| crystal | space group | case | theory | remark | ionization energy [eV] |
|---|---|---|---|---|---|
| KBi(MoO4)2 | P21/c | (010) surface, from the bulk band edges | ML-DFT-HSE06 | - | 7.60 |
| FeS | No. 129 | (001)-oriented surface, from the bulk band edges | ML-DFT-HSE06 | - | 5.74 |
| BiMoNaO$_{8}$W | No. 82 | (110)-oriented surface, from the bulk band edges | ML-DFT-HSE06 | - | 8.16 |
| Ca2CePtO6 | Fm-3m | (110) surface, from the bulk band edges | ML-DFT-HSE06 | - | 6.46 |
| Ag$_{2}$LiS$_{3}$SbSe | No. 7 | (011)-oriented surface, from the bulk band edges | ML-DFT-r2SCAN | - | 5.74 |
| ClLi | No. 225 | (110)-oriented surface, from the bulk band edges | ML-DFT-HSE06 | - | 8.17 |
| Ge$_{2}$S$_{3}$ | No. 11 | (10$\bar{1}$)-oriented surface, from the bulk band edges | ML-r2SCAN+rVV10 | - | 5.34 |
| CuF2 | Pbcn | (001) surface, from the bulk band edges | ML-DFT-HSE06 | - | 8.93 |
| Ba$_{2}$HoInSe$_{5}$ | No. 36 | (100)-oriented surface, from the bulk band edges | ML-DFT-HSE06 | 4f levels left out | 5.25 |
| AgVTeO6 | Cc | (010) surface, from the bulk band edges | ML-r2SCAN+U | - | 7.03 |
| Au$_{2}$FeO$_{6}$Sc | No. 15 | (101)-oriented surface, from the bulk band edges | ML-r2SCAN+U | - | 6.59 |
| NdVO4 | I41/amd | (110) surface, from the bulk band edges | ML-DFT-HSE06 | 4f levels left out | 8.71 |
| CoCrO$_{6}$V | No. 102 | (100)-oriented surface, from the bulk band edges | ML-DFT-r2SCAN | - | 7.15 |
| PdTe7Se32 | P1 | (11-1) surface, from the bulk band edges | ML-r2SCAN+rVV10 | - | 5.30 |
| Ag$_{4}$S$_{4}$Zr | No. 121 | (001)-oriented surface, from the bulk band edges | ML-DFT-r2SCAN | - | 6.22 |
| As$_{4}$Be$_{5}$K$_{2}$ | No. 63 | (130)-oriented surface, from the bulk band edges | ML-DFT-r2SCAN | - | 3.77 |
| ordered SnTe$_{0.25}$Se$_{0.75}$ | No. 31 | (110)-oriented surface, from the bulk band edges | ML-r2SCAN+rVV10 | - | 4.40 |
| Ho$_{2}$MnO$_{8}$Te | No. 65 | (010)-oriented surface, from the bulk band edges | ML-DFT-HSE06 | 4f levels left out | 8.13 |
| AgCrS$_{4}$Zr | No. 3 | (101)-oriented surface, from the bulk band edges | ML-r2SCAN+rVV10 | - | 5.82 |
| Mg$_{7}$MnO$_{8}$ | No. 225 | (100)-oriented surface, from the bulk band edges | ML-r2SCAN+U | - | 3.78 |
| K$_{2}$PbTe$_{4}$Zr | No. 9 | (33$\bar{1}$)-oriented surface, from the bulk band edges | ML-DFT-r2SCAN | - | 4.48 |
| anhydrous carnotite (KO$_{6}$UV) | - | (100)-oriented surface, from the bulk band edges | ML-DFT-r2SCAN | - | 5.90 |
| GeTa2O7 | Pnma | (100) surface, from the bulk band edges | ML-DFT-HSE06 | - | 9.26 |
| ZnB2O4 | C2/c | (10-1) surface, from the bulk band edges | ML-DFT-r2SCAN | - | 7.58 |
| F$_{6}$NiSr$_{2}$ | No. 147 | (0001)-oriented surface, from the bulk band edges | ML-DFT-HSE06 | - | 8.12 |
| Al$_{2}$CaO$_{24}$P$_{6}$Sb$_{2}$ | No. 148 | (0001)-oriented surface, from the bulk band edges | ML-DFT-HSE06 | - | 9.35 |
| CrFeO$_{6}$Y$_{2}$ | No. 14 | (11$\bar{3}$)-oriented surface, from the bulk band edges | ML-r2SCAN+U | - | 5.66 |
| Li$_{2}$PbSiTe$_{4}$ | No. 121 | (101)-oriented surface, from the bulk band edges | ML-DFT-HSE06 | - | 5.07 |
| Ca2TaMoO6 | Fm-3m | (110) surface, from the bulk band edges | ML-r2SCAN+U | - | 4.55 |
| LiVZn2Ag2O6 | C2/m | (001) surface, from the bulk band edges | ML-r2SCAN+U | - | 4.25 |
| CdN$_{6}$ | No. 70 | (010)-oriented surface, from the bulk band edges | ML-DFT-HSE06 | - | 7.53 |
| Pb2Ca(BO3)2 | C2/m | (001) surface, from the bulk band edges | ML-DFT-r2SCAN | - | 5.03 |